PdB [P-6m2]; ML-r²SCAN; cohesive energy with SOC: 5.20 eV per atom
MnCo₂Ni₃Pt₃Pb [Fm-3m, #225]; ML-r²SCAN (remark: probably metallic, and in good metals electrons carry most of the heat); κ_min: 0.831 W/m-K
sodium lutetium tetrafluoride [I4₁/amd, #141]; ML-r2SCAN+U shifted to the HSE06 gap; long-wavelength index of refraction: 1.467
Sr2NBr [R-3m]; ML-r²SCAN; highest polar LO phonon frequency: 437 cm⁻¹
GeSiGa [P213]; ML-r²SCAN; Debye temperature θ_D: 379 K
Sr₃AsSbO₇ [I4mm, #107]; ML-r2SCAN+U shifted to the HSE06 gap; threshold energy for direct absorption of 1 per micrometer: 3.12 eV
Pr(0001) grown on PtCoO₂(0001), coincidence cell 3; ML-r2SCAN+rVV10; work function difference (Pr minus PtCoO₂): -2.35 eV
CdNiFe4O8 [R3m]; ML-r²SCAN; asymptotic Curie temperature: -580 K